| Formula | Symmetry | Case | Functional | Remark | Result |
|---|---|---|---|---|---|
| interface of Hg0.5625Cd0.0625Mg0.375Te with Cd0.75Zn0.25Te grown on CdTe(001) | - | - | ML-HSE06 + SOC | this method failed a lab check | conduction-band edge of Zn0.25Cd0.75Te above that of Hg0.5625Cd0.0625Mg0.375Te 0.42 eV |
| melt-quenched amorphous LaSiTaOxNy (La:Si:Ta = 40:38:22, O:N = 80:20) | - | - | ML-HSE | a learned potential made the glass | predicted band gap including tail states 4.19 eV |
| barium cobaltate (BaCoO3) | No. 74 | - | ML-r²SCAN | - | unscreened plasma frequency 1.79 eV |
| BiTeSe | No. 12 | (001) surface, from the bulk band edges | ML-r2SCAN+rVV10 | - | ionization potential 4.83 eV |
| V3Pd/H-terminated diamond(001) interface | - | - | ML-r2SCAN with HSE06 band edges | this method failed a lab check | ΦBn 4.60 eV |
| CsSnICl2 | No. 11 | - | ML-r2SCAN+rVV10 | - | hole effective mass 0.71 m_0 |
| elemental antimony (Sb) | No. 166 | dilute-limit Ru incorporation | ML-r2SCAN+rVV10 | - | enthalpy of solution from the pure element 1.32 eV |
| K3SnTe3 | No. 12 | - | ML-r2SCAN+rVV10 | - | incompressibility 16.2 GPa |
| melt-quenched amorphous BSiZrBaOxNy (B:Si:Zr:Ba = 49:26:17:8, O:N = 72:28) | - | - | ML-r2SCAN+rVV10 | a learned potential made the glass | mass density (ρ) 3.21 g/cm^3 |
| Pnma NdScO3(101)/Pbca HfO2(010) junction | - | - | ML-r2SCAN+rVV10 | this method failed a lab check | interfacial work of separation 2.58 J/m² |
| V3Sn/ZnS(001) interface | - | - | ML-r²SCAN | - | γ_int 0.66 J/m² |
| P63mc ZnO(10-10) on R-3m B6O(0001) | - | - | ML-r2SCAN+rVV10 | this method failed a lab check | interfacial work of separation 3.08 J/m² |
| Ba2N | P-3m1 | - | ML-r²SCAN | - | room-temperature resistivity 67 μΩ·cm |
| interface of Pb0.5Ba0.5SnO3 with SrSnO3 grown on SrTiO3(001) | - | - | an ML model of a dielectric-dependent hybrid + SOC | this method failed a lab check | valence-band edge of Ba0.5Pb0.5SnO3 above that of SrSnO3 0.94 eV |
| melt-quenched amorphous As0.63Sb0.05Se0.32 | - | - | an ML model of a learned potential | - | mass density (ρ) 4.51 g/cm^3 |
| CaAl2O(BO3)2 | No. 167 | Mn_Ca center | ML-HSE | further charges may be stable | (0/+) defect level above the top of the valence band 1.39 eV |